Machine-learning estimates, not calculations

We ran surrogate r²SCAN+rVV10 on a Fm-3m LaS(100)/I-42d CuGaTe2(110) stack (remark: this method failed a lab check: work of separation) and found that its work of separation is 1.14 J/m².